Surrogate-model predictions

ML-predicted r2SCAN+rVV10 predicts that Im-3m Li(100) on Fm-3m Ir(111) has an interface separation energy of 3.4 J/m^2.
ML-predicted r2SCAN+rVV10 predicts that R3m NiS(11-20) on P6/mmm NdGa2(10-11) has an interface separation energy of 2.1 J/m^2.
ML-predicted r2SCAN+rVV10 gives the cubic YIr2(111)/cubic TaC(100) interface an interface separation energy of 2.9 J/m^2.
ML-predicted r2SCAN+rVV10 gives Fm-3m LaSb(100) on Fm-3m PtSn2(110) an interface separation energy of 1.2 J/m^2.
ML-predicted r2SCAN+rVV10 predicts that the tetragonal ZrO2(001)/rhombohedral SrCeN2(10-14) interface has an interface separation energy of 1.5 J/m^2.
ML-predicted r2SCAN+rVV10 gives the WC-type ZrTe(10-11)/tetragonal TiAl3(112) interface an interface separation energy of 2.5 J/m^2.
ML-predicted r2SCAN+rVV10 gives the perovskite YScO3(110)/rhombohedral La4Ti3O12(01-12) interface an interface separation energy of 2.3 J/m^2.
ML-predicted r2SCAN+rVV10 gives the tetragonal TiAl(101)/rhombohedral Al2O3(0001) interface (remark: this method failed a lab check: work of separation) an interface separation energy of 1.5 J/m^2.
ML-predicted r2SCAN+rVV10 predicts that the monoclinic HfSe3(001)/orthorhombic SrCaSn(100) interface has an interface separation energy of 1.1 J/m^2.
ML-predicted r2SCAN+rVV10 predicts that the tetragonal Ti5Te4(110)/zinc-blende ZnTe(110) interface (remark: this method failed a lab check: work of separation) has an interface separation energy of 0.3 J/m^2.
ML-predicted r2SCAN+rVV10 predicts that Fm-3m KI(100) on Pm-3m Na3OCl(100) has an interface separation energy of 0.3 J/m^2.
ML-predicted r2SCAN+rVV10 gives the hexagonal TiSe(10-10)/cubic HfN(100) interface an interface separation energy of 1.1 J/m^2.
ML-predicted r2SCAN+rVV10 gives Pm-3n V3Si(100) on P-62m Pt2Ge(10-11) an interface separation energy of 4.5 J/m^2.
ML-predicted r2SCAN+rVV10 predicts that the monoclinic BaTi2O5(001)/tetragonal MnO2(110) interface has an interface separation energy of 0.8 J/m^2.
ML-predicted r2SCAN+rVV10 predicts that the fluorite ThO2(110)/orthorhombic GeSe(001) interface has an interface separation energy of 0.8 J/m^2.
ML-predicted r2SCAN+rVV10 predicts that the γ′-Cu3Al(100)/hexagonal MoC(11-20) interface has an interface separation energy of 3.3 J/m^2.